InxGa1−xN (x = 0.25)/AlxGa1−xN (x = 0.0625) grown on GaN(0001)
functional: ML-HSE06 + spin-orbit coupling
remark: this method failed a lab check
hole barrier from In0.25Ga0.75N into Al0.0625Ga0.9375N: 0.3 eV

In0.375Ga0.625P/In0.3125Ga0.6875As on Al0.1875Ga0.8125P(001)
functional: ML-HSE06 + spin-orbit coupling
remark: this method failed a lab check
hole barrier from In0.375Ga0.625P into In0.3125Ga0.6875As: -0.7 eV

Al0.75Ga0.25As0.75Sb0.25/AlxGa1−xAs (x = 0.375) grown on In0.1875Al0.8125As(001)
functional: ML-HSE06 + spin-orbit coupling
remark: this method failed a lab check
hole barrier from Al0.75Ga0.25As0.75Sb0.25 into Al0.375Ga0.625As: 0.1 eV

InAs1−xSbx (x = 0.1875)/AlxGa1−xSb (x = 0.5625) grown on GaSb(110)
functional: ML-HSE06 + spin-orbit coupling
remark: this method failed a lab check
hole barrier from InAs0.8125Sb0.1875 into Al0.5625Ga0.4375Sb: -0.2 eV

InxGa1−xSb (x = 0.1875)/Cd0.1875Mg0.8125Se0.75Te0.25 grown on InP(110)
functional: ML-HSE06 + spin-orbit coupling
remark: this method failed a lab check
hole barrier from In0.1875Ga0.8125Sb into Cd0.1875Mg0.8125Se0.75Te0.25: 2.0 eV

MgSe1−xTex (x = 0.75)/MgS0.125Se0.3125Te0.5625 grown on InP0.75Sb0.25(001)
functional: ML-HSE06 + spin-orbit coupling
remark: this method failed a lab check
hole barrier from MgSe0.25Te0.75 into MgS0.125Se0.3125Te0.5625: 0.2 eV

Al0.875Ga0.125As0.1875Sb0.8125/In0.1875Al0.8125As0.375Sb0.625 on GaSb(110)
functional: ML-HSE06 + spin-orbit coupling
remark: this method failed a lab check
hole barrier from Al0.875Ga0.125As0.1875Sb0.8125 into In0.1875Al0.8125As0.375Sb0.625: 0.1 eV

AlxGa1−xN (x = 0.3125)/MgxZn1−xO (x = 0.3125) grown on GaN(10−10)
functional: ML-HSE06 + spin-orbit coupling
remark: this method failed a lab check
hole barrier from Al0.3125Ga0.6875N into Mg0.3125Zn0.6875O: 0.0 eV

In0.75Ga0.25As0.625Sb0.375/InxAl1−xAs (x = 0.375) grown on InAs0.9375P0.0625(001)
functional: ML-HSE06 + spin-orbit coupling
remark: this method failed a lab check
hole barrier from In0.75Ga0.25As0.625Sb0.375 into In0.375Al0.625As: 0.5 eV

GaSb/In0.6875Ga0.3125As0.5P0.5 on In0.625Al0.375As(001)
functional: ML-HSE06 + spin-orbit coupling
remark: this method failed a lab check
hole barrier from GaSb into In0.6875Ga0.3125As0.5P0.5: 0.9 eV

GaSb/In0.6875Ga0.3125As0.1875P0.8125 grown on In0.875Al0.125As(001)
functional: ML-HSE06 + spin-orbit coupling
remark: this method failed a lab check
hole barrier from GaSb into In0.6875Ga0.3125As0.1875P0.8125: 0.8 eV

In0.5Ga0.5Sb/In0.6875Ga0.3125Sb on InP(001)
functional: ML-HSE06 + spin-orbit coupling
remark: this method failed a lab check
hole barrier from In0.5Ga0.5Sb into In0.6875Ga0.3125Sb: 0.0 eV

AlxGa1−xN (x = 0.125)/MgxZn1−xO (x = 0.1875) grown on AlN(0001)
functional: ML-HSE06 + spin-orbit coupling
remark: this method failed a lab check
hole barrier from Al0.125Ga0.875N into Mg0.1875Zn0.8125O: 0.0 eV

In0.75Al0.1875Ga0.0625As/AlAs1−xSbx (x = 0.75) grown on InAs(001)
functional: ML-HSE06 + spin-orbit coupling
remark: this method failed a lab check
hole barrier from In0.75Al0.1875Ga0.0625As into AlAs0.25Sb0.75: -0.1 eV

InxAl1−xSb (x = 0.5)/Zn0.0625Cd0.5625Mg0.375Te grown on MgTe(110)
functional: ML-HSE06 + spin-orbit coupling
remark: this method failed a lab check
hole barrier from In0.5Al0.5Sb into Zn0.0625Cd0.5625Mg0.375Te: 0.9 eV

In0.6875Ga0.3125As/In0.375Al0.625As0.5625Sb0.4375 on InP(001)
functional: ML-HSE06 + spin-orbit coupling
remark: this method failed a lab check
hole barrier from In0.6875Ga0.3125As into In0.375Al0.625As0.5625Sb0.4375: -0.2 eV

GaAs/AlSb on GaAs(110)
functional: ML-HSE06 + spin-orbit coupling
remark: this method failed a lab check
hole barrier from GaAs into AlSb: -0.8 eV

MgS1−xTex (x = 0.6875)/InAs grown on Zn0.5625Mg0.4375Te(001)
functional: ML-HSE06 + spin-orbit coupling
remark: this method failed a lab check
hole barrier from MgS0.3125Te0.6875 into InAs: -0.9 eV

Zn0.6875Cd0.3125Se/Zn0.875Mg0.125S0.3125Se0.6875 on InP(001)
functional: ML-HSE06 + spin-orbit coupling
remark: this method failed a lab check
hole barrier from Zn0.6875Cd0.3125Se into Zn0.875Mg0.125S0.3125Se0.6875: 0.1 eV

In0.375Al0.125Ga0.5As/In0.1875Al0.8125As0.375P0.3125Sb0.3125 grown on InP(110)
functional: ML-HSE06 + spin-orbit coupling
remark: this method failed a lab check
hole barrier from In0.375Al0.125Ga0.5As into In0.1875Al0.8125As0.375P0.3125Sb0.3125: 0.1 eV

InxAl1−xAs (x = 0.5)/AlxGa1−xSb (x = 0.5) grown on GaSb(001)
functional: ML-HSE06 + spin-orbit coupling
remark: this method failed a lab check
hole barrier from In0.5Al0.5As into Al0.5Ga0.5Sb: -0.5 eV

GaAs1−xPx (x = 0.8125)/InxAl1−xAs (x = 0.125) grown on GaAs(001)
functional: ML-HSE06 + spin-orbit coupling
remark: this method failed a lab check
hole barrier from GaAs0.1875P0.8125 into In0.125Al0.875As: 0.2 eV

CdSe/In0.875Al0.125As0.75Sb0.25 on ZnTe(001)
functional: ML-HSE06 + spin-orbit coupling
remark: this method failed a lab check
hole barrier from CdSe into In0.875Al0.125As0.75Sb0.25: -1.0 eV

In0.25Al0.25Ga0.5As/AlAs1−xPx (x = 0.125) grown on InP(001)
functional: ML-HSE06 + spin-orbit coupling
remark: this method failed a lab check
hole barrier from In0.25Al0.25Ga0.5As into AlAs0.875P0.125: 0.4 eV